Properties predicted by machine learning for possibly hypothetical materials.

[ML-r²SCAN] NaBiSeCl2 (Cmcm): m*_DOS,h = 2.46 m_e
[ML-r2SCAN+rVV10] Cs3I6NaTe3Zr2 (P21): m*_DOS,h = 1.68 m_e
[ML-r2SCAN+U] F6MoNa2 (P42/mnm): m*_DOS,h = 15.3 m_e
[ML-r2SCAN+rVV10] Ga2GeTe (I-42d): m*_DOS,h = 0.91 m_e
[ML-r2SCAN+U] La8CuNi3O16 (C2/m): m*_DOS,h = 3.28 m_e
[ML-r²SCAN] CuO4SiZn (Cmcm): m*_DOS,h = 5.1 m_e
[ML-r²SCAN] Ni2O5S2SnSr3 (I-4m2): m*_DOS,h = 3.58 m_e
[ML-r2SCAN+rVV10] Br6Fr2KYb (Fm-3m): m*_DOS,h = 6.5 m_e
[ML-r2SCAN+rVV10] BiCe3Cs4S8 (R-3m): m*_DOS,h = 29.4 m_e
[ML-r²SCAN] Ca2O8PdTa2 (P1): m*_DOS,h = 7.8 m_e
[ML-r2SCAN+rVV10] I6TcTl2 (P21/c): m*_DOS,h = 2.49 m_e
[ML-r2SCAN+rVV10] CeCl20Cs3NaTi3 (Cm): m*_DOS,h = 6.9 m_e
[ML-r²SCAN] NaO4PuRb2 (P2/m): m*_DOS,h = 9.4 m_e
[ML-r2SCAN+U] Zn2Cr5(AsO4)6 (P-1): m*_DOS,h = 9.1 m_e
[ML-r²SCAN] O3PbSe (P21/c): m*_DOS,h = 4.4 m_e
[ML-r2SCAN+U] ordered Sr0.5Ca3.5Mn3InO10 (P1): m*_DOS,h = 2.50 m_e